According to ML-r2SCAN+rVV10 with HSE06 band edges, Ir(001) on MgF2(100) (rutile structure) has an electron Schottky barrier of 3.6 eV.

At the ML-r2SCAN+rVV10 level, amorphous (ZnO)0.71(BaO)0.16(SnO2)0.13 (remark: a learned potential made the glass) shows a Young modulus of 79 GPa.

According to ML-DFT-HSE06, NaTlAg2Br4 (I4cm) has an estimated band-gap energy of 2.7 eV.

At the ML-r2SCAN+U+rVV10 and HSE06 level, triclinic Hf2Li9Pd9S12Ta (P-1) shows a total (electronic + ionic) dielectric constant of 17.